copper(001)/rock salt-structured potassium bromide (001) interface by ML-r2SCAN+rVV10 with HSE06 band edges => electron barrier 2.13 eV
gold(001)/monazite-structured lanthanum phosphate (001) interface by ML-r2SCAN+rVV10 with HSE06 band edges => electron barrier 3.89 eV
CuZn(110)/wurtzite-structured zinc oxide (10−10) interface by ML-r2SCAN+rVV10 with HSE06 band edges => electron barrier 0.30 eV
lead(001)/scheelite-structured calcium molybdate (112) interface by ML-r2SCAN+rVV10 with HSE06 band edges => electron barrier 0.57 eV